Estimated by a model fitted to DFT

Within ML-r2SCAN+rVV10, cubic Ca(111) on top of orthorhombic W₂C(010) is found to have an ideal work of separation (W_sep) of 3.01 J/m².
Within ML-r2SCAN+rVV10, cubic ScNi₂(110) on top of orthorhombic KNbO₃(010) (remark: this method failed a lab check: work of separation) is found to have an ideal work of separation (W_sep) of 1.69 J/m².
CuZn(110) in contact with PdSi(111) was studied in ML-r2SCAN+rVV10 (remark: this method has passed no lab check, and failed one on pairs that react), where its separation work equals 2.38 J/m².
hexagonal LaGa₂(0001) on top of orthorhombic KAs(010) was studied in ML-r2SCAN+rVV10 (remark: this method failed a lab check: work of separation), where its ideal work of separation (W_sep) equals 0.61 J/m².